Approximate values: calculated results with some random noise added.

The value we adopt for the approximate r²SCAN ΔE (substituting for Ge in bulk Si0.75Ge0.25, relative to the main interface site) of Si0.75Ge0.25 on (001) Si with Bi substitution for either Ge or Si at the interface (1.69×10¹⁴/cm²) (remark: the alloy is an ordered stand-in) is about 0.0 eV.
In the case of the Ge/Si(110) heterojunction with Br incorporated interstitially at the interface (1.59×10¹⁴/cm²) (remark: another sort of site lies lower), the energy difference, interstitial in the Ge interior minus principal interface site from approximate HSE is 0.01 eV.
Here the ΔE (substituting for Si in bulk Si0.5Ge0.5, relative to the main interface site) for In in place of Ge or Si at the interface of Si0.5Ge0.5 on Si(001) (1.69×10¹⁴ per cm²) (remark: the alloy is an ordered stand-in) is given by approximate HSE as 0.0 eV.
Within approximate r²SCAN, the substitutional impurity energy in the bulk of the germanium, referenced to the principal interfacial site for GaAs on Ge(110) with S incorporated on Ge sites at the interface (1.46×10¹⁴/cm²) (remark: another sort of site lies lower) comes to about 0.50 eV.
Approximate HSE predicts the E_rel (P site, InP atomic layer 2, main interface site = 0) for a substitutional C impurity (As or P site) at the In0.5Ga0.5As/InP(001) interface (1.43×10¹⁴/cm²) to be 0.1 eV.
Result for a substitutional Sc impurity (Ga or In site) at the In0.25Ga0.75As/GaAs(001) interface (1.56×10¹⁴/cm²), approximate r²SCAN level, ΔE (substituting for Ga in bulk GaAs, relative to the main interface site): 0.27 eV.
The relative energy for In-site substitution in the fourth In0.5Ga0.5P atomic layer (main interface site = 0) for Fe replacing Al, Ga or In at the interface of In0.5Al0.5P grown on (001) In0.5Ga0.5P (1.55×10¹⁴/cm²), according to approximate r²SCAN, is about 0.1 eV.
In this work, the relative energy when substituting for P in the first In0.5Ga0.5P atomic layer (main interface site = 0) for the In0.5Al0.5P/In0.5Ga0.5P(001) heterojunction with an interfacial Te_P defect (1.55×10¹⁴/cm²) at the approximate HSE level is about 0.1 eV.
